Predictions of a model fitted to DFT for possibly hypothetical materials

ML-r²SCAN run on Nb₄AlGaSN (Pmn2₁) finished: Poisson coefficient = 0.281
ML-r²SCAN run on In₄SnSb₂Se (R3̄m) finished: net magnetization = 0.000 Bohr magnetons per atom
ML-r²SCAN run on Tl₉Sn₈Ge₄P₄Au₈ (P2₁/m) finished: reflectivity at 450 nm = 60.7 %
ML-r²SCAN run on Sr2Ga3Al4Au (P-4m2) finished: elastic anisotropy index Aᵁ = 0.150
ML-r²SCAN run on Hf₈InNi₁₈Bi₂Sb₃ (I4̄m2) finished: hyperbolic window width = 0.000 eV
ML-r²SCAN run on Mg₂Pd₃Cu₂ (R3̄m) finished: light transmittance τv of a 10 nm layer = 33.1 %
ML-r²SCAN run on Mn2Ni9Ba (P4/mmm) finished: reflectivity at 650 nm = 59.6 %
ML-r²SCAN run on YLaAg₂Sn₂ (P3m1) finished: unscreened free-carrier plasma energy ħω_p = 1.61 eV
ML-r²SCAN run on Ca2RhY2 (Immm) finished: absorptive part of the interband relative permittivity at 3 eV = 7.11
ML-r²SCAN run on NbV₃Mo₂ (P4/mmm) finished: reflectivity at 633 nm = 60.9 %
ML-r²SCAN run on Sr₃Rh₂Sb (Pm) finished: Debye velocity = 2.04 km s⁻¹
ML-r²SCAN run on WCo₂Ni (Cmcm) finished: Re(ε) at 633 nm = 8.9
ML-r²SCAN run on YMnB4 (Pbam) (remark: probably metallic, and in good metals electrons carry most of the heat) finished: amorphous limit of the lattice thermal conductivity = 2.62 W/m·K
ML-r²SCAN run on Dy₂GePdWO₉ (P1) finished: refractive index anisotropy (Δn) = 0.183
ML-r²SCAN+rVV10 run on TiAgSe₄ (P2/m) finished: average interband ε₂ between 800 and 2500 nm = 12.5
ML-r²SCAN run on Li₂In₂SiS₆ (Cc) finished: vibrational free energy at 100 K = 41.2 meV per atom